Estimated by a model fitted to DFT

1. alpha-Al2O3 (space group R-3c), first-neighbour pair formed by one W atom in place of a host Al atom and the Al monovacancy: estimated HSE06 binding energy associated with W_Al(0) + v_Al(-3) → W_Al–v_Al(-3) 0.43 eV
2. wurtzite GaN, Re_Ga substitution next to a Fe atom at an interstitial site: ML-predicted HSE06 (remark: shallow levels aren't counted) +2/+1 level relative to the VBM 1.94 eV
3. zinc-blende GaAs (space group F-43m), Te occupying one As site as a nearest neighbour of a single Fe interstitial: ML-predicted HSE06 (remark: shallow levels aren't counted) ε(+2/+1) referenced to the valence band edge 0.36 eV
4. Ge-I, Co on Ge's site next to interstitial C: ML-predicted HSE06 (remark: shallow levels aren't counted) energy of the +1/0 transition below the conduction band bottom 0.61 eV
5. InGaZnO4 (space group P2/m), F at an O site paired with a Na_In substitution, an ordered alloy: surrogate HSE06 (remark: shallow levels aren't counted) location of ε(+1/0) above the valence band edge 0.32 eV
6. hafnon, HfSiO4, Ga substituting for Hf paired with Ga occupying one Hf site at nearest-neighbour distance: surrogate HSE06 Fermi-level-dependent binding energy at the valence band's top 0.5 eV
7. Hf0.5Zr0.5O2 in hafnia's polar orthorhombic form, with Hf and Zr in alternate (001) planes, B_Zr-Si_O pair: ML-estimated HSE06 binding energy (positive if they attract) (B_Zr(-1) + Si_O(0) → B_Zr–Si_O(-1)) 2.35 eV
8. Cu2O, Zr_i in charge state +2, cuprite: estimated r2SCAN migration energy 0.74 eV
9. monoclinic HfO2, Li interstitial with interstitial Cu as its nearest neighbour: estimated HSE06 binding energy (positive if they attract) (Cu_i(-1) + Li_i(+1) → Cu_i–Li_i(0)) 0.67 eV
10. A-type La2O3, C on La's site next to Cl on O's site: estimated HSE06 binding energy of the -3 complex 2.16 eV
11. bixbyite In2O3, Se on the O sublattice immediately neighbouring the O_i defect: ML-HSE06 (remark: shallow levels aren't counted) +5/+2 level, VBM-referenced 0.74 eV
12. wurtzite AlN, molybdenum on the aluminum site paired with substitutional zinc on the aluminum sublattice: estimated HSE06 (remark: shallow levels aren't counted) 0/-1 ionization level above the VBM 3.89 eV
13. beta-Ga2O3 (space group C2/m), 1NN complex of the Fe_Ga substitutional defect with Mn substituting for Ga: ML-predicted HSE06 energy gain upon Fe_Ga(0) + Mn_Ga(-1) → Fe_Ga–Mn_Ga(-1) 0.1 eV
14. α-quartz SiO2 (space group P3221), Al_Si-N_O pair: ML-predicted HSE06 (remark: shallow levels aren't counted) transition level above valence band (+1/0) 1.7 eV
15. anatase TiO2 (space group I41/amd), As on Ti's site next to F on O's site: ML-predicted HSE06 (remark: shallow levels aren't counted) CBM-referenced depth of ε(+2/0) 0.47 eV
16. zinc-blende SiGe, Ag on Si's site next to P on Si's site, an ordered alloy: estimated HSE06 pair binding energy at total charge +1 0.17 eV
17. diamond cubic Si (space group Fd-3m), complex of a Co atom at an interstitial site and an extra, interstitial N atom: ML-HSE06 (remark: shallow levels aren't counted) distance of the +1/0 level below the conduction band 0.95 eV
18. zinc-blende InP, nearest-neighbor pair of interstitial beryllium and substitutional potassium on the indium sublattice: ML-estimated HSE06 binding energy of the neutral pair 3.65 eV
19. beta-Si3N4, Hf_Si-S_N pair: ML-predicted HSE06 energy lowering upon pairing, Hf_Si(0) + S_N(-1) → Hf_Si–S_N(-1) 1.28 eV
20. wurtzite ZnO (space group P63mc), single Li atom replacing Zn directly beside the Co interstitial: ML-estimated HSE06 (remark: shallow levels aren't counted) (+2/+1) level measured from the valence band maximum 0.97 eV
21. GaSb, +1 state of the interstitial Co atom, zinc-blende: ML-r2SCAN migration barrier 0.42 eV
22. 2H-WS2 (space group P63/mmc), Cl on S's site next to Te on S's site: ML-estimated HSE06 binding energy (positive if they attract) (Cl_S(+1) + Te_S(0) → Cl_S–Te_S(+1)) 0.02 eV
23. rock-salt MgO, Fe_Mg substitution next to a V_O vacancy: estimated HSE06 (remark: shallow levels aren't counted) thermodynamic +2/+1 level above the valence band 2.71 eV
24. quartz-type GeO2, single Cl atom replacing O immediately neighbouring Mg substituting for Ge: surrogate HSE06 binding energy (positive if they attract) (Cl_O(+1) + Mg_Ge(+1) → Cl_O–Mg_Ge(+2)) 1.19 eV
25. GaP (space group F-43m), Mn migration by the vacancy mechanism, zinc-blende, on Ga's site, paired with a vacancy of Ga, charge +1: estimated HSE06 energy barrier for diffusion (excluding formation) 2.4 eV
26. LiTaO3, interstitially diffusing Ru with charge +3, rhombohedral: ML-HSE06 migration barrier 2.53 eV
27. tetragonal SrTiO3, B on Sr's site next to a vacancy of Sr: ML-estimated HSE06 energy released by the reaction B_Sr(+2) + v_Sr(0) → B_Sr–v_Sr(+2) 0.45 eV
28. monoclinic ZrO2, interstitial Li adjacent to the P-on-O substitution: ML-HSE06 (remark: shallow levels aren't counted) location of ε(0/-2) above the valence band edge 5.19 eV
29. 4H-SiC, Be substituting for Si next to a Ni_Si substitution: ML-estimated HSE06 (remark: shallow levels aren't counted) thermodynamic charge transition level (-1/-2) from the valence band 1.26 eV
30. ZnTe (space group F-43m), Hf_int in the +4 charge state, zinc-blende: ML-estimated HSE06 migration enthalpy 1.68 eV
31. C (space group Fd-3m), complex of a silver atom occupying a carbon site and an extra, interstitial hydrogen atom: ML-predicted HSE06 (remark: shallow levels aren't counted) transition level below conduction band (+1/0) 4.45 eV
32. zircon, ZrSiO4, Ca_Zr substitutional defect paired with an extra Ni atom between lattice sites at nearest-neighbour distance: estimated HSE06 (remark: shallow levels aren't counted) ε(+2/+1) above the valence band maximum 0.26 eV